Surrogate-model predictions

CuAu-I ordered InGaAs2, Al substituting for Ga next to a Ta_In substitution, an ordered alloy by ML-predicted HSE06 (remark: shallow levels aren't counted) -> transition level above valence band (+2/+1) 0.34 eV
low quartz (SiO2), Li-on-Si substitution in the first coordination shell of the Mg_Si substitutional defect by ML-HSE06 (remark: shallow levels aren't counted) -> transition level above valence band (-3/-4) 5.01 eV
sapphire (Al2O3), Co_i interstitial beside substitutional Na on the Al sublattice by ML-HSE06 (remark: shallow levels aren't counted) -> thermodynamic charge transition level (+1/0) from the valence band 1.75 eV
bulk 2H-WS2, Mo on W's site next to interstitial Cu by ML-estimated HSE06 (remark: shallow levels aren't counted) -> +1/0 level relative to the VBM 1.25 eV